Surrogate-model predictions for possibly hypothetical materials (not calculations).

crystal  space group  system  theory  remark  result
monoclinic Ba$_{12}$Ir$_{2}$Ga$_{5}$  C2/m  -  ML-r2SCAN meta-GGA  -  predicted energy gap 0.0 eV
(211)-oriented cubic U$_{13}$Zr$_{3}$ surface  Fm$\bar{3}$  -  ML-r2SCAN meta-GGA  -  surface energy σ 2.0 J m⁻²
CuF8K2Rb  P-4m2, tetragonal  -  ML-HSE06 hybrid DFT  -  electronic contribution to the dielectric constant 2.3
In0.125Al0.875As0.5Sb0.5/GaAs0.5Sb0.5 on In0.25Al0.75As(001)  -  -  ML-HSE06+SOC  this method failed a lab check  VBM of In$_{0.125}$Al$_{0.875}$As$_{0.5}$Sb$_{0.5}$ relative to GaAs$_{0.5}$Sb$_{0.5}$ -0.4 eV
amorphous Si90Mg10 oxide  -  -  ML-HSE06 hybrid DFT  a learned potential made the glass  predicted E$_{g}$ (with band tails) 5.9 eV
amorphous Ti56Ga44 oxide  -  -  ML-r2SCAN+rVV10  a learned potential made the glass  mass density 4.4 g/cm³
ZnYGaS4  I-4  -  ML-r2SCAN, quasi-harmonic to first order  -  α$_{V}$/3 at 300 K (r2SCAN) 8 ppm/K
trigonal BaInBi  P3m1  -  ML-r2SCAN meta-GGA  -  K$_{0}$ 29 GPa
Al$_{x}$Ga$_{1-x}$As (x = 0.1875)–InAs$_{1-x}$P$_{x}$ (x = 0.875) heterointerface, coherently strained to (001)-oriented In$_{0.375}$Al$_{0.625}$As  -  -  ML-HSE06+SOC  this method failed a lab check  CBM of InAs$_{0.125}$P$_{0.875}$ relative to Al$_{0.1875}$Ga$_{0.8125}$As -0.2 eV
As2MnO6Si  P21/c, monoclinic  -  ML-HSE06 hybrid DFT  -  electronic contribution to the dielectric constant 3.0
melt-quenched amorphous Al$_{2}$O$_{3}$–SrO–MgO–SiO$_{2}$ (25 mol% Al$_{2}$O$_{3}$, 27.5 mol% SrO, 27.5 mol% MgO, 20 mol% SiO$_{2}$)  -  -  an ML model of a learned potential  -  mass density 3.2 g/cm³
cubic Y$_{4}$ZnGa$_{3}$  Im$\bar{3}$m  -  ML-r2SCAN meta-GGA  -  formation energy -0.6 eV/atom
orthorhombic HfTi$_{3}$Cu$_{4}$Sn$_{4}$O$_{20}$  P2$_{1}$2$_{1}$2$_{1}$  -  ML-r2SCAN meta-GGA  -  m$_{h}$* 11 m₀
Rh  -  dilute Mn dopant  ML-r2SCAN meta-GGA  -  enthalpy of dissolution of the solute from its elemental form -0.8 eV
(110)-oriented cubic Ta$_{2}$MnRu surface  Fm$\bar{3}$m  -  ML-RPBE  -  OH adsorption energy using the revised PBE functional of Hammer, Hansen and Nørskov -1.5 eV
orthorhombic Sc$_{3}$Hf$_{4}$Zr  Pmm2  -  ML-r2SCAN meta-GGA  -  K$_{0}$ 84 GPa
BaPSe3  P21/c  (10-1) surface  ML-r2SCAN meta-GGA  -  E$_{vac}$ − E$_{VBM}$ 5.4 eV
tetragonal NbPdZn$_{2}$  P4/nmm  -  ML-r2SCAN meta-GGA  -  modulus of elasticity in shear 52 GPa
orthorhombic HfI$_{2}$Cl$_{2}$  Cmmm  -  ML-r2SCAN+rVV10  -  electron effective mass m* 1.3 m₀
trigonal K$_{5}$SbSe  P312  -  ML-r2SCAN meta-GGA  -  formation energy -0.8 eV/atom
monoclinic RbHfTi$_{2}$N$_{4}$  P2$_{1}$/m  -  ML-r2SCAN meta-GGA  -  formation energy -1.6 eV/atom
(112)-oriented tetragonal La$_{3}$Y$_{3}$Zn$_{2}$N$_{2}$ surface  I$\bar{4}$2d  -  ML-RPBE  -  E$_{ad}$ of H using RPBE -0.9 eV
trigonal Sr$_{3}$Ca$_{3}$Pb$_{2}$O$_{8}$  P$\bar{3}$m1  one lead and one oxygen atom with their lattice sites swapped, charge: 0  ML-r2SCAN meta-GGA  -  antisite pair formation energy (nearby sites) 7.0 eV
tetragonal Ru$_{4}$Fe$_{4}$Pd$_{4}$GeSi$_{3}$  P4mm  -  ML-r2SCAN meta-GGA  -  formation energy -0.4 eV/atom
cubic Zn$_{2}$SO  F$\bar{4}$3m  -  ML-r2SCAN+rVV10  without LO-TO splitting  ω$_{max}$(Γ) 430 cm⁻¹
SrHfTe3  C2/m  (311) surface  ML-r2SCAN+rVV10  -  surface energy σ 0.4 J m⁻²
LiCa3CuO6  R-3c  -  ML-r2SCAN meta-GGA  -  modulus of elasticity in shear 64 GPa
LaInS2  P63/mmc  -  ML-r2SCAN+rVV10  -  m$_{h}$* 0.4 m₀
cubic Be$_{3}$CoSe$_{4}$  P$\bar{4}$3m  -  ML-r2SCAN+rVV10  -  average lattice thermal conductivity κ$_{L}$ at 300 K without isotope scattering (Boltzmann transport equation, r2SCAN) 50 W m⁻¹ K⁻¹
melt-quenched amorphous Ge$_{29}$Si$_{4}$Te$_{67}$ (at.%)  -  -  ML-r2SCAN meta-GGA  a learned potential made the glass  static dielectric constant 24
Ba3Cd3S2O4  Cc  -  ML-r2SCAN meta-GGA  -  electronic contribution to the dielectric constant 4.8
Al2Cr2In13W6Se33  P-6  -  ML-r2SCAN meta-GGA  -  ion-clamped dielectric constant (r²SCAN) 9